# Estimates from a network trained on simulations for known or invented materials (not simulated directly)

ML-r²SCAN run on YIrCuGe in P63mc finished: intensity reflection coefficient at 450 nm = 41 %